{"formula": "N-terminated diamond(110)/Cr3Ge interface", "xc": "ML-r²SCAN with HSE06 band edges", "remark": "this method failed a lab check", "electron Schottky barrier [eV]": 2.6}
{"formula": "iron disilicide", "sg": "C2/m, monoclinic", "case": "(20-3) surface", "xc": "ML-r2SCAN", "work function φ [eV]": 4.8}
{"formula": "magnesium platinum oxide MgPtO3", "sg": "C2/m, monoclinic", "xc": "ML-r2SCAN", "enthalpy of formation [eV atom⁻¹]": -1.6}
{"formula": "amorphous Si65Mg35 oxynitride with 12% N", "xc": "an ML model of a learned potential", "density [g/cm^3]": 2.6}
{"formula": "SrCuGaSe3", "sg": "P21", "xc": "ML-HSE06", "remark": "without LO-TO splitting", "highest-frequency Γ mode without LO–TO splitting [1/cm]": 262}
{"formula": "intermetallic La4Mg3Co", "sg": "P4/mmm, tetragonal", "case": "paired Co-on-La and La-on-Co antisites, charge: 0", "xc": "ML-r2SCAN", "close anti-site pair energy [eV]": 2.2}
{"formula": "nickel lead selenide Ni5PbSe2", "sg": "I4/mmm, tetragonal", "case": "(001) surface", "xc": "ML-r2SCAN", "E_surf [J m⁻²]": 0.1}
{"formula": "amorphous Ga50Zn44Se6 oxide", "xc": "ML-r2SCAN", "remark": "a learned potential made the glass", "static dielectric constant": 12}
{"formula": "non-crystalline Li0.57Ti0.43O1.15", "xc": "ML-r2SCAN", "remark": "a learned potential made the glass", "static dielectric constant": 18}
{"formula": "KSiTe6", "sg": "Cmme, orthorhombic", "xc": "ML-r2SCAN", "mean κ_lat at 300 K with no phonon–isotope scattering (r2SCAN phonon BTE) [W m⁻¹ K⁻¹]": 0.4}
{"formula": "Y2Mo(O2)4", "sg": "P21/c", "xc": "ML-r²SCAN+rVV10, averaged at 300 K", "average hole effective mass [m_0]": 6}
{"formula": "Zn4O9As2", "sg": "P21/c, monoclinic", "case": "Cl_O center, in the growth that favours it most", "xc": "ML-r²SCAN with HSE06 band edges", "remark": "further charges may be stable", "defect formation energy at mid-gap [eV]": 0.7}
{"formula": "non-crystalline Te0.54Se0.24Sb0.22", "xc": "ML-r²SCAN with HSE06's shift", "remark": "a learned potential made the glass; this method failed a lab check", "estimated Tauc band gap [eV]": 0.7}
{"formula": "SAuSn2", "sg": "P-3m1, trigonal", "xc": "ML-LDA", "modulus of elasticity in shear [GPa]": 26}
{"formula": "cesium bismuth tungsten oxide CsBiW2O8", "sg": "C2/c, monoclinic", "xc": "ML-r2SCAN", "remark": "without LO-TO splitting", "highest-frequency Γ mode without LO–TO splitting [1/cm]": 930}
{"formula": "ruthenium(10-10)/1L-arsenene", "xc": "ML-r²SCAN+rVV10", "ideal work of separation (unrelaxed) [J m⁻²]": 3.6}
{"formula": "BiCu on amorphous HfO2 with 7 O/nm² between them", "xc": "ML-r2SCAN", "remark": "a learned potential made the glass; this method failed a lab check", "metal gate effective work function [eV]": 5.1}
{"formula": "CdSb4Te4", "sg": "R-3m, rhombohedral", "xc": "ML-r²SCAN+rVV10", "estimated Eg [eV]": 0.0}
{"formula": "Ba2BiSbO6", "sg": "R-3", "case": "(10-11) surface, from the bulk band edges", "xc": "ML-HSE06", "ionisation energy [eV]": 3.7}
{"formula": "CdLiOF", "sg": "P3m1, trigonal", "xc": "ML-r²SCAN+U", "estimated Eg [eV]": 1.7}
{"formula": "Mn5Zn3", "sg": "I4mm", "xc": "ML-r2SCAN", "modulus of elasticity in shear [GPa]": 50}
{"formula": "lithium in silver at 800 K", "xc": "ML-r2SCAN", "segregation free energy at grain boundaries (ΔF_seg) [eV]": -0.1}
{"formula": "Ho4PdZn3", "sg": "P4/mmm", "xc": "ML-r2SCAN", "remark": "4f levels left out", "estimated Eg [eV]": 0.0}
{"formula": "ordered Sr0.25Ca0.75F2", "sg": "Pm-3m, cubic", "case": "at 300 K", "xc": "ML-r2SCAN", "lattice thermal conductivity κ_pure of isotopically pure material [W m⁻¹ K⁻¹]": 5}